a-S$_{2}$Se$_{32}$Ta$_{17}$Te$_{49}$
functional: ML-r2SCAN+D3
remark: a learned potential made the glass
formation energy: -0.24 eV/atom